ML-r2SCAN meta-GGA gives La1 Se8 Sr3 (space group R3m) an imaginary part of the interband dielectric function at 1.25 eV of 0.69.
ML-r2SCAN+U shifted to the HSE06 gap gives Bi1 Li1 Nb2 O7 (space group P2_1) a n at 589 nm of 2.31.
ML-r2SCAN meta-GGA gives Gd2IrIn8 (space group P4/mmm) a bulk modulus B of 72 GPa.
ML-r2SCAN+rVV10 gives the (001) surface of Sr5P4 (space group Cmce) an estimated electronic band gap of the surface of 0.75 eV.
ML-r2SCAN meta-GGA gives B4 Ni1 Sc1 (space group Pbam) a bare conduction-electron plasma energy Ep of 3.20 eV.
ML-r2SCAN meta-GGA gives Ru2 Sc5 Te2 (space group Cmcm) a DOS at the Fermi level of 0.517 per eV per atom.
ML-r2SCAN+rVV10 predicts that Ag3 S2 Ta1 Te2 (space group Cmm2) (at 300 K) has a thermal-conductivity-weighted median phonon group velocity of 1.30 km s⁻¹.
ML-r2SCAN+rVV10 gives Br6 Li3 Tb1 (space group P2_1/c) a calculated density of 4.34 g/cc.